Estimated by a model fitted to DFT

Q: What does ML-estimated r²SCAN+rVV10 give for tetragonal La₂O₂Te(103) grown on tetragonal Ga₂Te₅(121)?
A: The work of interfacial separation is 0.71 J m-2.

Q: What does ML-estimated r²SCAN+rVV10 give for F-43m ScNiBi(100) on I-42m Cu2HgSiTe4(001)?
A: The work of interfacial separation is 1.92 J m-2.

Task: estimate the ML-estimated r²SCAN+rVV10 result for orthorhombic CrB(010) grown on monoclinic Ta₂O₅(100) (remark: this method failed a lab check: work of separation).
Answer: work of interfacial separation 2.93 J m-2

Task: estimate the ML-estimated r²SCAN+rVV10 result for orthorhombic Pd₃Te₂(110) grown on WC-type ZrTe(112̄0).
Answer: work of interfacial separation 1.99 J m-2

Q: What does ML-estimated r²SCAN+rVV10 give for rhombohedral RbHoO₂(101̄4) grown on rhombohedral RbDyO₂(101̄4)?
A: The work of interfacial separation is 1.55 J m-2.

Task: estimate the ML-estimated r²SCAN+rVV10 result for R-3m Bi3Se4(0001) on I4/m Zr5Te4(110).
Answer: work of interfacial separation 0.79 J m-2

Q: What does ML-estimated r²SCAN+rVV10 give for I4/m Hf5Te4(100) on Im-3m V(111)?
A: The work of interfacial separation is 2.49 J m-2.

Q: What does ML-estimated r²SCAN+rVV10 give for the interface between CuPd(110) and MoB₂(011̄2) (remark: this method has passed no lab check, and failed one on pairs that react)?
A: The work of separation (WoS) is 3.49 J m-2.

Q: What does ML-estimated r²SCAN+rVV10 give for Pnma Cr3C2(101) on I4/mmm Sr2TiO4(110) (remark: this method failed a lab check: work of separation)?
A: The work of interfacial separation is 1.53 J m-2.

Q: What does ML-estimated r²SCAN+rVV10 give for cubic ZrN(100) grown on cubic ErAuSn(110) (remark: this method failed a lab check: work of separation)?
A: The work of interfacial separation is 1.94 J m-2.

Q: What does ML-estimated r²SCAN+rVV10 give for cubic AgCl(110) grown on tetragonal PbTiO₃(100)?
A: The work of interfacial separation is 0.9 J m-2.

Task: estimate the ML-estimated r²SCAN+rVV10 result for hexagonal Nb₃Te₄(101̄0) grown on cubic Si(100) (remark: this method failed a lab check: work of separation).
Answer: work of interfacial separation 1.19 J m-2